Predictions of a model fitted to DFT (not simulated directly).

Calculations on Zr2Nb6Ga3Si6Ru15 (space group Cmcm) with ML-r2SCAN yield a Fermi velocity v_F (rms) of 3.2 ×10⁵ m/s. Calculations on MnTa2Te6 (space group P-3m1) with ML-r²SCAN+rVV10 yield a Fermi velocity v_F (rms) of 3.7 ×10⁵ m/s. With ML-r2SCAN, we obtain for Ti2OsCu3Si4 (space group P-4m2) a Fermi velocity v_F (rms) of 3.0 ×10⁵ m/s. With ML-r2SCAN, we obtain for Ca4Co5 (space group Imm2) a Fermi velocity v_F (rms) of 3.1 ×10⁵ m/s. Calculations on La8ScTi10Sn4 (space group R-3m) with ML-r²SCAN+rVV10 yield a Fermi velocity v_F (rms) of 1.8 ×10⁵ m/s. With ML-r2SCAN, we obtain for Ni9Mn2Te (space group P4/mmm) a Fermi velocity v_F (rms) of 3.6 ×10⁵ m/s. Calculations on CaPt2CuAl (space group I-4m2) with ML-r2SCAN yield a Fermi velocity v_F (rms) of 7.0 ×10⁵ m/s. With ML-r2SCAN, we obtain for Sc2MnPd9 (space group P6/mmm) a Fermi velocity v_F (rms) of 3.6 ×10⁵ m/s. With ML-r²SCAN+rVV10, we obtain for Na2LiCrSe4 (space group Fddd) a Fermi velocity v_F (rms) of 1.7 ×10⁵ m/s. Calculations on Ta3Zn2Ir3Pd24 (space group R32) with ML-r2SCAN yield a Fermi velocity v_F (rms) of 2.2 ×10⁵ m/s. With ML-r2SCAN, we obtain for Y2Rh5Cu5 (space group Pmmm) a Fermi velocity v_F (rms) of 3.4 ×10⁵ m/s. Calculations on ordered FeGe0.2Si0.8 (space group P-3m1) with ML-r2SCAN yield a Fermi velocity v_F (rms) of 4.5 ×10⁵ m/s.